# Output of a DFT surrogate for possibly hypothetical materials (not calculations)

ML-r2SCAN+rVV10 shifted to the HSE06 gap run on ordered FrK0.75Na0.25Br2 [R-3m] finished: refractive index n_c at 589 nm = 1.68
ML-r²SCAN run on MnIr5 [Cmmm] finished: R(450 nm) = 70.3 %
ML-r²SCAN run on BaSr2Pt7B2 [R-3m] finished: R(550 nm) = 53.5 %
ML-r²SCAN run on Mg6NiSb [P4/mmm] finished: opaque-surface solar absorptance α_sol = 32.3 %
ML-r²SCAN run on Rh6Al19 [C2/m] finished: mean ε2 over 800–2500 nm (interband only, no Drude term) = 30.2
ML-r²SCAN run on Sb2Cl5 [C2/c] finished: formation energy with SOC = -0.94 eV atom⁻¹
ML-r²SCAN run on Sc4TiPd5 [P4/mmm] finished: interband ε_2 at 1.25 eV = 12.4
ML-r²SCAN run on SrAg3Au9 [C2/m] finished: opaque-surface solar absorptance α_sol = 27.4 %
ML-r²SCAN run on ThPtGa3 [I4mm] finished: unscreened Drude plasma frequency ħω_p = 4.46 eV
ML-r2SCAN+rVV10 run on MgIn2Bi2 [Cm] finished: v_t = 1.075 km s⁻¹
ML-r2SCAN+rVV10 run on Ca2In2Se5 [P-3m1], for T = 300 K finished: LTC along the c-axis = 1.27 W/m-K
ML-r²SCAN run on Sc2Sn3Ni [P6_3/mmc] finished: volume magnetization μ_0M = 0.026 T